Estimated by a model fitted to DFT

Tl₂PtCl₆(111) (Fm3̄m)/InN(0001)A (P6₃mc); ML-predicted r2SCAN+rVV10; work per unit area to separate the interface into two free surfaces 1.22 J/m^2
NbN(101̄0) (P6̄m2)/NbPd₃(112) (I4/mmm); ML-predicted r2SCAN+rVV10; work per unit area to separate the interface into two free surfaces 2.44 J/m^2
VRh₃(110) (Pm3̄m)/TiSb₂(101) (I4/mcm); ML-predicted r2SCAN+rVV10; work per unit area to separate the interface into two free surfaces 3.56 J/m^2
TiC(100) (Fm3̄m)/VTc(100) (Pm3̄m); ML-predicted r2SCAN+rVV10; work per unit area to separate the interface into two free surfaces 5.69 J/m^2
NdSb(100) (Fm3̄m)/AlTi₄N₃(0001) (P6₃/mmc); ML-predicted r2SCAN+rVV10; work per unit area to separate the interface into two free surfaces 2.37 J/m^2
NiAl(111) (Pm3̄m)/RuGe(100) (P2₁3); ML-predicted r2SCAN+rVV10 (remark: this method failed a lab check: work of separation); work per unit area to separate the interface into two free surfaces 3.65 J/m^2
ZrGe₂(010) (Cmcm)/LaRh₂(110) (Fd3̄m); ML-predicted r2SCAN+rVV10; work per unit area to separate the interface into two free surfaces 3.5 J/m^2
SrNbO₃(100) (Pnma)/La₂Si₂O₇(011) (P2₁/c); ML-predicted r2SCAN+rVV10 (remark: this method failed a lab check: work of separation); work per unit area to separate the interface into two free surfaces 1.21 J/m^2
BaPd(010) (Cmcm)/Mo₂GaC(101̄0) (P6₃/mmc); ML-predicted r2SCAN+rVV10; work per unit area to separate the interface into two free surfaces 1.18 J/m^2
MoO₂(100) (P4₂/mnm)/SrSi₆N₈(100) (Imm2); ML-predicted r2SCAN+rVV10 (remark: this method failed a lab check: work of separation); work per unit area to separate the interface into two free surfaces 2.83 J/m^2
I4/mmm ZrAl3(001) on I-4 ZnIn2Se4(100); ML-predicted r2SCAN+rVV10 (remark: this method failed a lab check: work of separation); work per unit area to separate the interface into two free surfaces 1.09 J/m^2
P63/mmc Ti3AlC2(0001) on P6422 TaSi2(0001); ML-predicted r2SCAN+rVV10; work per unit area to separate the interface into two free surfaces 4.68 J/m^2
I4/mcm Hf2Si(001) on Fm-3m PtIn2(110); ML-predicted r2SCAN+rVV10; work per unit area to separate the interface into two free surfaces 3.11 J/m^2
Pm-3m ZrRu(100) on P21/c La2SiO5(100); ML-predicted r2SCAN+rVV10 (remark: this method failed a lab check: work of separation); work per unit area to separate the interface into two free surfaces 1.86 J/m^2
Sc(0001) on TiN(110) (rock salt structure); ML-predicted r2SCAN+rVV10 (remark: this method has passed no lab check, and failed one on pairs that react); reversible work per unit area to separate the interface into two free surfaces 4.05 J/m^2
Ac(111) (Fm3̄m)/Zr(0001) (P6₃/mmc); ML-predicted r2SCAN+rVV10; work per unit area to separate the interface into two free surfaces 2.3 J/m^2
Sr(101̄0) (P6₃/mmc)/Ru(101̄1) (P6₃/mmc); ML-predicted r2SCAN+rVV10; work per unit area to separate the interface into two free surfaces 2.52 J/m^2
Pm-3m YbPd(111) on P63/mmc Sr(10-10); ML-predicted r2SCAN+rVV10; work per unit area to separate the interface into two free surfaces 2.04 J/m^2
La(0001) (P6₃/mmc)/Ru₂Si(100) (Pnma); ML-predicted r2SCAN+rVV10; work per unit area to separate the interface into two free surfaces 4.17 J/m^2
BaMg₂Sb₂(0001) (P3̄m1)/RbLaS₂(101̄1) (R3̄m); ML-predicted r2SCAN+rVV10; work per unit area to separate the interface into two free surfaces 0.59 J/m^2
Fd-3m ZrMo2(100) on R-3m PtCoO2(0001); ML-predicted r2SCAN+rVV10; work per unit area to separate the interface into two free surfaces 6.41 J/m^2
MoN(101̄0) (P6₃mc)/MnAs(101̄0) (P6₃/mmc); ML-predicted r2SCAN+rVV10; work per unit area to separate the interface into two free surfaces 1.84 J/m^2
P63/mmc Lu(10-11) on I4/mcm TiSb2(101); ML-predicted r2SCAN+rVV10; work per unit area to separate the interface into two free surfaces 2.65 J/m^2
La(111) (Fm3̄m)/WS₂(0001) (P6₃/mmc); ML-predicted r2SCAN+rVV10 (remark: this method failed a lab check: work of separation); work per unit area to separate the interface into two free surfaces 1.28 J/m^2
Ru₇B₃(101̄0) (P6₃mc)/Ag(100) (Fm3̄m); ML-predicted r2SCAN+rVV10; work per unit area to separate the interface into two free surfaces 2.85 J/m^2
Cr₂AlC(101̄0) (P6₃/mmc)/SrNb₄O₆(001) (P4/mmm); ML-predicted r2SCAN+rVV10; work per unit area to separate the interface into two free surfaces 1.07 J/m^2
P6/mmm YCu5(0001) on P63/mmc MgMoN2(0001); ML-predicted r2SCAN+rVV10 (remark: this method failed a lab check: work of separation); work per unit area to separate the interface into two free surfaces 2.06 J/m^2
BaSnO₃(110) (Pm3̄m)/NbFeSb(100) (F4̄3m); ML-predicted r2SCAN+rVV10; work per unit area to separate the interface into two free surfaces 2.42 J/m^2
P63/mmc Mg(0001) on Pm-3m LiTl(110); ML-predicted r2SCAN+rVV10; work per unit area to separate the interface into two free surfaces 1.21 J/m^2
Pt₃Ge(101) (I4/mcm)/KLaTe₂(0001) (R3̄m); ML-predicted r2SCAN+rVV10 (remark: this method failed a lab check: work of separation); work per unit area to separate the interface into two free surfaces 0.4 J/m^2
Cr(110)–zinc blende-structured BN(110) interface; ML-predicted r2SCAN+rVV10 (remark: this method failed its lab check); reversible work per unit area to separate the interface into two free surfaces 3.18 J/m^2
Ta₃Al₂C(100) (P4₁32)/Cu₃Al(001) (Pmmn); ML-predicted r2SCAN+rVV10; work per unit area to separate the interface into two free surfaces 3.37 J/m^2